At the ML-r²SCAN level, the Zr–Si exchange defect in O4 Si1 Zr1 (P3₁21) (charge: 0) shows an energy to exchange two nearby atoms of 2.87 eV.

According to ML-r²SCAN, the La–Fe exchange defect in Al2 Fe2 La1 (I4/mmm) (charge: 0) has an energy to exchange two nearby atoms of 3.15 eV.

At the ML-r2SCAN+rVV10 level, Pd and S on each other's sites in Ta2PdS2 (P-3m1) (charge: 0) shows an energy to exchange two nearby atoms of 2.47 eV.

According to ML-r2SCAN+U, Ti and V on each other's sites in Sr3TiVO7 (I4mm) (charge: 0) has an energy to exchange two nearby atoms of -0.26 eV.

According to ML-r²SCAN, the Ca–As exchange defect in As5 Bi2 Ca5 (P3m1) (charge: 0) has an energy to exchange two nearby atoms of 2.59 eV.

At the ML-r2SCAN+U level, the Fe–Na exchange defect in F5 Fe1 Na2 (C2/c) (charge: 0) shows an energy to exchange two nearby atoms of 1.56 eV.

At the ML-r2SCAN+U level, Ti and Fe on each other's sites in FeTi3TaO10 (C2/m) (charge: 0) shows an energy to exchange two nearby atoms of -0.07 eV.

At the ML-r²SCAN level, the Cu–Zn exchange defect in Au1 Cu2 Mg2 Ti2 Zn1 (P4̄m2) (charge: 0) shows an energy to exchange two nearby atoms of -0.08 eV.

At the ML-r²SCAN level, the Al–In exchange defect in Al5 Fe6 In1 (Cmmm) (charge: 0) shows an energy to exchange two nearby atoms of -0.16 eV.

At the ML-r²SCAN level, the Ge–Zr exchange defect in Ge1 O8 Zr3 (P4̄3m) (charge: 0) shows an energy to exchange two nearby atoms of 2.17 eV.

At the ML-r²SCAN level, the Mg–In exchange defect in In7 Mg2 Y3 (P4̄m2) (charge: 0) shows an energy to exchange two nearby atoms of 0.15 eV.

At the ML-r²SCAN level, the Co–As exchange defect in As2 Ba1 Co2 (I4/mmm) (charge: 0) shows an energy to exchange two nearby atoms of 3.64 eV.

According to ML-r²SCAN, the Cu–W exchange defect in Cu12 W1 (Im3̄) (charge: 0) has an energy to exchange two nearby atoms of 0.48 eV.

At the ML-r²SCAN level, Pd and Cu on each other's sites in Pd5Cu3 (Pbam) (charge: 0) shows an energy to exchange two nearby atoms of 0.24 eV.

At the ML-r2SCAN+rVV10 level, the Sn–Zr exchange defect in Sn5 Zr1 (Cmcm) (charge: 0) shows an energy to exchange two nearby atoms of 1.69 eV.

At the ML-r2SCAN+rVV10 level, the Bi–Zn exchange defect in Bi6 Se14 Si1 Zn3 (C2) (charge: 0) shows an energy to exchange two nearby atoms of 1.07 eV.

According to ML-r²SCAN, the Sb–Mg exchange defect in Mg1 Sb8 (R3̄) (charge: 0) has an energy to exchange two nearby atoms of 0.84 eV.

At the ML-r²SCAN level, the Pd–Ga exchange defect in Ga1 Pd1 Sc2 (Fm3̄m) (charge: 0) shows an energy to exchange two nearby atoms of 0.29 eV.

At the ML-r²SCAN level, Zn and Sn on each other's sites in LaZnSn (I41md) (charge: 0) shows an energy to exchange two nearby atoms of 0.40 eV.

At the ML-r²SCAN level, the B–Rh exchange defect in B3 N1 Rh1 (Pm3̄m) (charge: 0) shows an energy to exchange two nearby atoms of 2.56 eV.

At the ML-r²SCAN level, Mg and Cu on each other's sites in MgHf2Cu2 (P4/mbm) (charge: 0) shows an energy to exchange two nearby atoms of 1.28 eV.

At the ML-r²SCAN level, the Ir–Pt exchange defect in Ga4 Ir1 Pt1 Sr2 (Amm2) (charge: 0) shows an energy to exchange two nearby atoms of 0.17 eV.

At the ML-r²SCAN level, the Na–Ta exchange defect in Na1 O3 Ta1 (P1̄) (charge: 0) shows an energy to exchange two nearby atoms of 2.93 eV.

According to ML-r²SCAN, Ni and Sn on each other's sites in Ni2SnO4 (Pbam) (charge: 0) has an energy to exchange two nearby atoms of 1.24 eV.

According to ML-r2SCAN+rVV10, the Ag–In exchange defect in Ag2 Au1 In3 O6 (C2/m) (charge: 0) has an energy to exchange two nearby atoms of 2.95 eV.

At the ML-r²SCAN level, the Mn–Co exchange defect in Co3 Ga4 La2 Mn1 (P4̄m2) (charge: 0) shows an energy to exchange two nearby atoms of -0.01 eV.

At the ML-r²SCAN level, the Ti–Y exchange defect in Pd2 Ti1 Y1 (Fm3̄m) (charge: 0) shows an energy to exchange two nearby atoms of 0.07 eV.

According to ML-r²SCAN, the In–Mn exchange defect in C1 In1 Mn1 Y2 (P4/mmm) (charge: 0) has an energy to exchange two nearby atoms of 2.31 eV.

According to ML-r²SCAN, Ge and Fe on each other's sites in Ce3Fe4Ge4 (Immm) (charge: 0) has an energy to exchange two nearby atoms of 1.20 eV.

At the ML-r²SCAN level, the Fe–Pt exchange defect in Fe1 Pt1 (Pmma) (charge: 0) shows an energy to exchange two nearby atoms of 0.73 eV.

According to ML-r²SCAN, Au and Mg on each other's sites in Au3Mg2 (P-3m1) (charge: 0) has an energy to exchange two nearby atoms of 1.03 eV.

According to ML-r2SCAN+rVV10, As and Se on each other's sites in GeAsSe3 (R-3) (charge: 0) has an energy to exchange two nearby atoms of 1.25 eV.